# Approximate values from a learned model for materials that may not exist (not first-principles results)

With ML-r2SCAN, we obtain for a neutral N-site vacancy (V_N) in scandium zirconium nitride ScZr4N5 (space group Immm) (N-rich) a ΔEf of 3.56 eV.
With ML-r2SCAN, we obtain for a neutral Ag vacancy in Ag2AuCrS4 (space group Pbam) (Ag-rich) a ΔEf of 0.91 eV.